Learned estimates of DFT results for possibly hypothetical materials (not calculations):

Na2Zn11S12 (sodium zinc sulfide) (P-3m1) by ML-r2SCAN+rVV10 -> predicted band-gap energy 2.22 eV